Learned estimates of DFT results:

| formula | space group | theory | electron effective mass [electron masses] |
|---|---|---|---|
| Co2H6O6Zn | P21/c | ML-r2SCAN+rVV10 | 0.7 |
| CrInZnTe4 | Imma | ML-r2SCAN | 0.5 |
| Na3Ce2InCo3Se10 | Fddd | ML-r2SCAN | 18 |
| Nd4Si4O5N6 | P213 | ML-r2SCAN | 2.6 |
| C29H35NO6 | P1 | ML-r2SCAN+rVV10 | 13 |
| CuSiO3 | P21/m | ML-r2SCAN+U | 13 |
| TiAl6NiO12 | Pnnm | ML-r2SCAN, without spin-orbit coupling, over all directions | 8 |
| C2H2CdIN3S | Pbcn | ML-r2SCAN+rVV10 | 3 |